A fitted model's guesses for real and hypothetical materials (not first-principles results):

formula	space group	functional	result
TlAgHPO3	I-43m	ML-r2SCAN and r2SCAN+rVV10	birefringence Δn 0.016
Pt7H7MnN7O	Cc	ML-r2SCAN+rVV10	A^U 1.34
CeLiFrCl6	P-31c	ML-r2SCAN with spin–orbit coupling	VB spin splitting 0.00 meV
LuOGaAl2	I4mm	ML-DFT-r2SCAN	dip position in the reflection spectrum 548 nm